Estimated by a model fitted to DFT

Task: estimate the ML-predicted HSE06 result for the C_O-Mo_Hf complex in monoclinic HfO2 (remark: shallow levels aren't counted).
Answer: location of ε(-2/-3) above the valence band edge 5.41 eV

Task: estimate the ML-estimated HSE06 result for a single Ga interstitial immediately neighbouring the Li_Ga substitutional defect in wurtzite GaN in P63mc.
Answer: binding energy when E_F lies at the conduction band's bottom 3.19 eV

Q: What does surrogate HSE06 give for vacancy-mediated W diffusion in SiC in F-43m (3C, on Si's site, paired with a vacancy of Si, charge 0)?
A: The migration enthalpy is 5.39 eV.

Task: estimate the ML-predicted HSE06 result for Fe at an interstitial site next to S occupying one O site in α-Al2O3.
Answer: charge-neutral pair binding energy 0.35 eV